Surrogate-model predictions

Crystal	Symmetry	System	Theory	Remark	Result
monoclinic Ga2O3	-	lanthanum at a gallium site next to a nitrogen atom occupying an oxygen site	ML-estimated HSE06	-	binding energy for E_F pinned at the conduction band's bottom -0.33 eV
ZrO2	-	Pt in interstitial configuration in charge state +4, monoclinic	ML-predicted r2SCAN	-	migration energy 3.55 eV
bixbyite In2O3	-	S substituting for O beside a Li_In substitution	ML-predicted HSE06	shallow levels aren't counted	ε(+4/+2) measured down from the conduction band edge 1.2 eV
In0.5Ga0.5As, with In and Ga in alternate (001) planes (the real alloy is mostly random)	-	Ca on In's site next to Zr on In's site	ML-estimated HSE06	-	pair binding energy at total charge 0 0.28 eV
MgO	Fm-3m	nitrogen migration by the interstitial mechanism, rock-salt, charge +3	ML-estimated HSE06	-	migration barrier 1.37 eV
ZnSe	-	Co atom at an interstitial site with charge +3, zinc-blende	surrogate HSE06	-	migration energy 0.99 eV
monoclinic HfO2	P21/c	Sn_Hf-Na_i complex	surrogate HSE06	-	binding energy, neutral complex from neutral partners 1.19 eV
HfZrO4	Pc	Cu on Zr's site next to a vacancy of Zr, an ordered alloy	surrogate HSE06	-	Fermi-level-dependent binding energy at mid-gap -0.42 eV
SnO	-	interstitial As atom carrying total charge +1, tetragonal	ML-predicted r2SCAN	-	rate-limiting migration barrier 0.81 eV
zinc-blende GaAs	-	F on As's site next to interstitial C	surrogate HSE06	shallow levels aren't counted	ε(0/-1) referenced to the valence band edge 1.21 eV
tetragonal GeO2	-	missing germanium atom paired with an extra, interstitial copper atom	ML-estimated HSE06	-	defect-pair binding energy for v_Ge(-1) + Cu_i(+2) → v_Ge–Cu_i(+1) 3.72 eV
4H-SiC	P63mc	complex of a P atom occupying a Si site and Sr in place of one C atom	ML-estimated HSE06	shallow levels aren't counted	+1/0 level relative to the VBM 1.4 eV
zinc-blende CdTe	-	nearest-neighbor pair of Hf at a Cd site and substitutional Cl on the Te sublattice	surrogate HSE06	shallow levels aren't counted	thermodynamic charge transition level (+3/+1) from the valence band 0.97 eV
hafnon (HfSiO4)	-	vacancy of Hf next to a vacancy of Si	ML-HSE06	-	binding energy (positive if they attract) (v_Hf(-4) + v_Si(0) → v_Hf–v_Si(-4)) 1.13 eV
wurtzite AlN	-	N_i interstitial beside a Re_Al substitution	ML-HSE06	-	binding energy (positive if they attract) (Re_Al(+1) + N_i(-1) → Re_Al–N_i(0)) 2.27 eV
wurtzite BeO	-	K occupying one Be site as a nearest neighbour of substitutional Ga on the Be site	ML-predicted HSE06	shallow levels aren't counted	+2/+1 ionization level above the VBM 0.86 eV
zinc-blende SiGe	-	complex of an interstitial C atom and the Si monovacancy at nearest-neighbour separation, an ordered alloy	estimated HSE06	-	energy gain upon v_Si(0) + C_i(0) → v_Si–C_i(0) 2.43 eV
β-Si3N4	P63/m	complex of Hf at a Si site and substitutional Li on the Si sublattice	surrogate HSE06	-	fixed-charge binding energy (q = +1) 0.81 eV
BAs	-	H interstitial in charge state -1, zinc-blende	estimated r2SCAN	-	activation energy for migration 1.13 eV
zinc-blende InP	-	W substituting for In beside Fe on the In site	ML-predicted HSE06	-	binding energy (positive if they attract) (Fe_In(0) + W_In(+2) → Fe_In–W_In(+2)) 0.56 eV
CoSi2	-	H_Si–V_Si complex, fluorite-type	ML-predicted r2SCAN	-	migration energy 1.15 eV
α-GaN	-	substitutional Zn on the Ga site adjacent to an interstitial Mn atom	ML-estimated HSE06	shallow levels aren't counted	energy of the +1/0 transition below the conduction band bottom 0.97 eV
α-Al2O3	R-3c	P_O substitutional defect paired with one C atom in an interstitial position at nearest-neighbour distance	ML-predicted HSE06	shallow levels aren't counted	+1/0 charge-state transition energy above the VBM 3.94 eV
germanium	-	Al_Ge-Te_Ge complex	ML-HSE06	-	binding energy (positive if they attract) (Fermi level at mid-gap) 0.84 eV
InGaZnO4	P2/m	Nb on Zn's site next to a vacancy of Ga, an ordered alloy	ML-HSE06	-	binding energy (positive if they attract) (Nb_Zn(+3) + v_Ga(0) → Nb_Zn–v_Ga(+3)) 0.34 eV
Si2N2O	Cmc21	first-neighbour pair formed by the Co interstitial and Na at a site normally held by Si	ML-estimated HSE06	shallow levels aren't counted	transition level above valence band (0/-1) 2.25 eV
rutile TiO2	P42/mnm	Cl on O's site next to interstitial vanadium (V, which isn't a vacancy)	estimated HSE06	-	binding energy (Cl_{O}⁺¹ + vanadiumᵢ⁺³ -> (Cl_{O}–vanadiumᵢ)⁺⁴, positive if bound) -0.06 eV
ZnTe	F-43m	vanadium migration by the interstitial mechanism, zinc-blende, charge +3	ML-estimated DFT-r2SCAN	-	migration barrier 1.23 eV
α-quartz SiO2	P3221	Ge_Si-N_i pair	ML-predicted HSE06	shallow levels aren't counted	transition level above valence band (0/-1) 3.74 eV
diamond cubic Si	Fd-3m	Pd_Si substitutional defect directly beside a single Fe interstitial	ML-estimated HSE06	-	binding energy (attraction positive) for Pd_Si(0) + Fe_i(0) → Pd_Si–Fe_i(0) 0.98 eV
ceria (CeO2)	Fm-3m	1NN complex of Fe at a site normally held by Ce with an empty Ce lattice site	surrogate HSE06	-	binding energy (positive if they attract) (Fe_Ce(0) + v_Ce(-2) → Fe_Ce–v_Ce(-2)) 0.79 eV
2H-WS2	P63/mmc	As on W's site next to interstitial Mn	estimated HSE06	-	pair binding energy at total charge 0 0.81 eV